Crystal  Space group  Case  Method  Surface energy [J/m²]
Sr3Ca3CuSb2(0001)  No. 189  -  ML-r2SCAN  0.60
In7SbS20  Cm  (001) surface  ML-r2SCAN+rVV10  0.17